Predictions of a model fitted to DFT for known or invented materials (not first-principles results).

Hf3Sc2Ir2PtRh (Amm2) by ML-r2SCAN+rVV10 -> bulk modulus K 173 GPa
amorphous SiO2/HfO2 gate stack with 50% Dy–50% Y oxide dipole layer by ML-r²SCAN (remark: a learned potential made the glass; this method failed a lab check; the HfO2 is largely crystalline) -> threshold voltage shift -0.390 V
Cd4PS2Cl (I-4, No. 82), (101) face by ML-r2SCAN+rVV10 -> surface energy σ 0.52 J/m^2
Si (110)/Y2C interface by ML-r2SCAN with HSE06 band edges (remark: this method failed a lab check) -> n-type barrier height 0.40 eV